ML estimates for materials that may not exist (not first-principles results)

1. Pd(111) on NbN(110) (rock salt structure): ML-r²SCAN+rVV10 (remark: this method failed a lab check) work of separation (WoS) 3.70 J m-2
2. Pd (001) bonded to TaSi<sub>2</sub> (10−11): ML-r²SCAN+rVV10 (remark: this method failed a lab check) work of separation (WoS) 4.53 J m-2
3. Au (111) bonded to ZrC (110): ML-r²SCAN+rVV10 (remark: this method failed a lab check) work of separation (WoS) 3.02 J m-2
4. Nb(110) on KMgF3(110) (cubic perovskite structure): ML-r²SCAN+rVV10 (remark: this method failed a lab check) work of separation (WoS) 0.83 J m-2
5. Rh (001) bonded to Ga-terminated Ti<sub>2</sub>GaC (0001): ML-r²SCAN+rVV10 (remark: this method failed a lab check) work of separation (WoS) 4.99 J m-2
6. Au (111) bonded to SrMoO<sub>4</sub> (001): ML-r²SCAN+rVV10 (remark: this method failed a lab check) work of separation (WoS) 0.49 J m-2
7. TiAl (101) bonded to Sr-terminated SrMoO<sub>3</sub> (001): ML-r²SCAN+rVV10 (remark: this method failed a lab check) work of separation (WoS) 1.40 J m-2
8. K(110) on LaScO3(001) (orthorhombic perovskite structure): ML-r²SCAN+rVV10 (remark: this method failed a lab check) work of separation (WoS) 0.44 J m-2
9. Cu (001) bonded to Y-terminated YB<sub>2</sub> (11−21): ML-r²SCAN+rVV10 (remark: this method failed a lab check) work of separation (WoS) 2.56 J m-2
10. Ru (0001) bonded to Mo<sub>2</sub>N (001): ML-r²SCAN+rVV10 (remark: this method failed a lab check) work of separation (WoS) 4.22 J m-2
11. Os (0001) bonded to WSi<sub>2</sub> (110): ML-r²SCAN+rVV10 (remark: this method failed a lab check) work of separation (WoS) 5.27 J m-2
12. TiN (001) bonded to La<sub>2</sub>SiO<sub>5</sub> (−101): ML-r²SCAN+rVV10 (remark: this method failed a lab check) work of separation (WoS) 1.07 J m-2
13. Pb(111) on N-ended Ta2N(0001) (ε-Fe2N structure): ML-r²SCAN+rVV10 (remark: this method failed a lab check) work of separation (WoS) 0.81 J m-2
14. La (001) bonded to Mg-terminated KMgF<sub>3</sub> (001): ML-r²SCAN+rVV10 (remark: this method failed a lab check) work of separation (WoS) 0.68 J m-2
15. Be (0001) bonded to Pb-terminated PbTiO<sub>3</sub> (100): ML-r²SCAN+rVV10 (remark: this method failed a lab check) work of separation (WoS) 0.64 J m-2
16. Al (111) bonded to NiSi (011): ML-r²SCAN+rVV10 (remark: this method failed a lab check) work of separation (WoS) 2.27 J m-2
17. Pd(001) on Mo2N(001) (anti-anatase structure): ML-r²SCAN+rVV10 (remark: this method failed a lab check) work of separation (WoS) 3.75 J m-2
18. Cu(111) on LaOCl(001) (matlockite structure): ML-r²SCAN+rVV10 (remark: this method failed a lab check) work of separation (WoS) 0.44 J m-2
19. Cu3Au(111) on Y2SiO5(−111) (X2 oxyorthosilicate structure): ML-r²SCAN+rVV10 (remark: this method failed a lab check) work of separation (WoS) 0.97 J m-2
20. Tl(0001) on CaO(110) (rock salt structure): ML-r²SCAN+rVV10 (remark: this method failed a lab check) work of separation (WoS) 0.91 J m-2
21. Na (110) bonded to MgCO<sub>3</sub> (10−14): ML-r²SCAN+rVV10 (remark: this method failed a lab check) work of separation (WoS) 0.32 J m-2
22. Li (110) bonded to Ni<sub>2</sub>Si (101): ML-r²SCAN+rVV10 (remark: this method failed a lab check) work of separation (WoS) 2.46 J m-2
23. Nb(110) on Pd2Si(10−11) (Fe2P structure): ML-r²SCAN+rVV10 (remark: this method failed a lab check) work of separation (WoS) 3.58 J m-2
24. Co (0001) bonded to TiSi (210): ML-r²SCAN+rVV10 (remark: this method failed a lab check) work of separation (WoS) 3.69 J m-2
25. Sb(0001) on Ti-ended Ti5Si3(10−11) (Mn5Si3 structure): ML-r²SCAN+rVV10 (remark: this method failed a lab check) work of separation (WoS) 2.02 J m-2
26. Co (0001) bonded to YB<sub>6</sub> (111): ML-r²SCAN+rVV10 (remark: this method failed a lab check) work of separation (WoS) 2.84 J m-2
27. Ag (001) bonded to Ta-terminated TaB<sub>2</sub> (0001): ML-r²SCAN+rVV10 (remark: this method failed a lab check) work of separation (WoS) 3.24 J m-2
28. Pb (111) bonded to LiCl (001): ML-r²SCAN+rVV10 (remark: this method failed a lab check) work of separation (WoS) 0.24 J m-2
29. Ag(001) on ZnTiO3(10−14) (ilmenite structure): ML-r²SCAN+rVV10 (remark: this method failed a lab check) work of separation (WoS) 0.81 J m-2
30. Sb(0001) on VC(110) (rock salt structure): ML-r²SCAN+rVV10 (remark: this method failed a lab check) work of separation (WoS) 1.72 J m-2
31. Sc(0001) on Si-ended RuSi(111) (caesium chloride structure): ML-r²SCAN+rVV10 (remark: this method failed a lab check) work of separation (WoS) 3.95 J m-2
32. Sn (100) bonded to Ta<sub>3</sub>N<sub>5</sub> (011): ML-r²SCAN+rVV10 (remark: this method failed a lab check) work of separation (WoS) 0.77 J m-2